# Machine-learning estimates for known or invented materials (not first-principles results)

ML-HSE06 predicts that Cs2CaIF3 (P21212) has a predicted energy band gap of 5.46 eV.
ML-HSE06 gives BaCaCuO3 (C2/m) a predicted energy band gap of 2.92 eV.
ML-HSE06 gives La1 N1 O1 Sr1 (C2/c) a predicted energy band gap of 2.07 eV.
ML-HSE06 gives As2 K1 O8 Ta1 (Pm) a predicted energy band gap of 4.98 eV.
ML-PBE0 gives RbSc2NbS6 (R-3) a predicted energy band gap of 2.44 eV.
ML-GW (G₀W₀@r2SCAN) gives As2 O15 Pb2 Sb2 Ta2 (P-1) a predicted energy band gap of 4.73 eV.
ML-HSE06 predicts that S7 Y4 (P-42m) has a predicted energy band gap of 0.00 eV.
ML-G0W0 with spin-orbit coupling gives In1 Na1 Se2 (Pna2_1) a predicted energy band gap of 2.97 eV.
ML-HSE06 gives bismuth(III) fluoride (P6_3/mmc) a predicted energy band gap of 6.23 eV.
ML-HSE06 gives K5 Mn1 O2 S1 (P4/mmm) a predicted energy band gap of 1.73 eV.
ML-HSE06 gives Ni(P2H3N)2Br2·4H2O (P2_1/c) a predicted energy band gap of 4.71 eV.
ML-DD-r2SCANH with spin-orbit coupling predicts that Fr3 In4 K1 O32 Te12 (P1) has a predicted energy band gap of 5.18 eV.
ML-HSE06 gives Al2 Eu1 Te4 (P4/nbm) a predicted energy band gap of 1.83 eV.
ML-HSE06 gives B28 Ga2 In1 (P1) a predicted energy band gap of 0.62 eV.
an ML model of an optimally tuned hybrid gives Li1 N3 Si2 (Cmc2_1) a predicted energy band gap of 7.56 eV.
ML-HSE06 predicts that Ca1 Ge1 Na2 S4 (I-4) has a predicted energy band gap of 3.98 eV.
ML-GW (G₀W₀@r2SCAN) predicts that Ce1 O9 Ta3 (P2_1/m) has a predicted energy band gap of 1.89 eV.
ML-HSE06 predicts that C10H22Br4N2Pt (P2_1/c) has a predicted energy band gap of 3.19 eV.
ML-HSE06 predicts that Hf2 Lu1 N4 Sc1 (Imma) has a predicted energy band gap of 0.00 eV.
ML-HSE06 predicts that La2 N4 Sn1 Sr1 (Cmcm) has a predicted energy band gap of 1.64 eV.
ML-HSE06 predicts that Fr1 Gd1 Mo2 O8 (P2/c) has a predicted energy band gap of 4.93 eV.
ML-HSE06 gives Cs1 K1 Li2 O5 Se1 (P-1) a predicted energy band gap of 5.08 eV.
ML-GW (G₀W₀@r2SCAN) predicts that O4 Pd1 Sr2 (Pbam) has a predicted energy band gap of 2.18 eV.
ML-HSE06 gives Dy2 K1 Na1 O4 (P6_3mc) (remark: 4f levels left out) a predicted energy band gap of 5.43 eV.